Estimates for ideal, clean interfaces

Compound & Theory & Remark & Result \\
\hline
hexagonal TiSe(10$\bar{1}$0)/cubic LuS(100) & surrogate r²SCAN+rVV10 & - & interface separation energy 0.78 J/m2 \\
tetragonal Mo$_{2}$N(001)/rhombohedral KPrS$_{2}$(10$\bar{1}$4) & surrogate r²SCAN+rVV10 & this method failed a lab check: work of separation & interface separation energy 1.23 J/m2 \\
hexagonal NbSi$_{2}$(0001)/tetragonal Hf$_{2}$Si(101) & surrogate r²SCAN+rVV10 & - & interface separation energy 3.63 J/m2 \\
Re(0001)/B-terminated CuAl2-structured Mo$_{2}$B(001) stack & surrogate r²SCAN+rVV10 & this method has passed no lab check, and failed one on pairs that react & work of interfacial separation per unit area 5.42 J/m2 \\